A fitted model's guesses for real and hypothetical materials (not calculations).

Q: What does an ML model of the study of a defect (r2SCAN, against HSE06's band edges, with one trapped carrier's self-interaction removed) give for interstitial rhodium in Zn3Mo2O9 (P2_1/m) (remark: further charges may be stable)?
A: The defect's formation energy in mid-gap, under the growth that favours it is 2.99 eV.

Q: What does ML-r2SCAN+rVV10 with HSE06 band edges give for a fluorine atom occupying a sulfur lattice site in Ga2TeS2 (I4_1md) (in the growth limit that most favours this defect) (remark: further charges may be stable)?
A: The formation energy with Fermi level in mid gap is 1.52 eV.

Q: What does ML-r2SCAN with HSE06 band edges give for a sulfur atom occupying an oxygen lattice site in TeSeO4 (Cc) (in the growth limit that most favours this defect) (remark: further charges may be stable)?
A: The formation energy with Fermi level in mid gap is 3.12 eV.

Task: estimate the ML-r2SCAN+rVV10 with HSE06 band edges result for interstitial hydrogen in MgCdZn2Te4 (I-42m) (in the growth limit that most favours this defect) (remark: further charges may be stable).
Answer: formation energy with Fermi level in mid gap 2.03 eV

Task: estimate the ML-r2SCAN+rVV10 with HSE06 band edges result for Si on Al's site in AgCuAl2Te4 (I-42m) (in the growth that favours it most) (remark: further charges may be stable).
Answer: formation energy with Fermi level in mid gap 0.97 eV

Q: What does ML-r2SCAN with HSE06 band edges give for a calcium atom occupying a barium lattice site in Ba2Sn (Pnma) (in the growth limit that most favours this defect) (remark: further charges may be stable)?
A: The formation energy with Fermi level in mid gap is 0.03 eV.

Q: What does an ML model of the study of a defect (r2SCAN, against HSE06's band edges) give for a holmium atom occupying a sodium lattice site in NaB3 (P4/mbm) (remark: further charges may be stable)?
A: The defect's formation energy in mid-gap, under the growth that favours it is 3.00 eV.

Task: estimate the ML model of the study of a defect (r2SCAN+rVV10, against HSE06's band edges) result for interstitial scandium in aluminium monotelluride (AlTe) (P6_3/mmc) (remark: further charges may be stable).
Answer: defect's formation energy in mid-gap, under the growth that favours it 1.79 eV

Q: What does ML-r2SCAN+rVV10 with HSE06 band edges give for a cobalt atom occupying a vanadium lattice site in cadmium metavanadate (CdV2O6) (Cmce) (in the growth limit that most favours this defect) (remark: further charges may be stable)?
A: The formation energy with Fermi level in mid gap is 2.91 eV.

Q: What does ML-r2SCAN+rVV10 with HSE06 band edges give for N on S's site in MoSeS (P-6m2) (in the growth that favours it most) (remark: further charges may be stable)?
A: The formation energy with Fermi level in mid gap is 1.40 eV.

Task: estimate the ML-r2SCAN+rVV10 with HSE06 band edges result for a native tellurium interstitial in Li3AgTe2 (C2/m) (in the growth limit that most favours this defect) (remark: further charges may be stable).
Answer: formation energy with Fermi level in mid gap 1.78 eV

Task: estimate the ML-r2SCAN+rVV10 with HSE06 band edges result for a native vanadium interstitial in BaV2O2F8 (P-1) (in the growth limit that most favours this defect) (remark: further charges may be stable).
Answer: formation energy with Fermi level in mid gap -0.26 eV

Task: estimate the ML model of the study of a defect (r2SCAN, against HSE06's band edges, with one trapped carrier's self-interaction removed) result for interstitial aluminum in pyrochlore calcium pyrotantalate (remark: further charges may be stable).
Answer: defect's formation energy in mid-gap, under the growth that favours it 0.03 eV

Task: estimate the ML model of the study of a defect (r2SCAN, against HSE06's band edges) result for interstitial zinc in Cu2CdGeSeS3 (Cm) (remark: further charges may be stable).
Answer: defect's formation energy in mid-gap, under the growth that favours it 2.67 eV

Task: estimate the ML-r2SCAN+rVV10 with HSE06 band edges result for a manganese atom occupying an aluminum lattice site in zinc-blende aluminium antimonide (in the growth limit that most favours this defect) (remark: further charges may be stable).
Answer: formation energy with Fermi level in mid gap 0.47 eV

Q: What does an ML model of the study of a defect (r2SCAN, against HSE06's band edges) give for a nitrogen atom occupying a selenium lattice site in La2MgO2Se2 (P-4m2) (remark: further charges may be stable)?
A: The defect's formation energy in mid-gap, under the growth that favours it is 2.06 eV.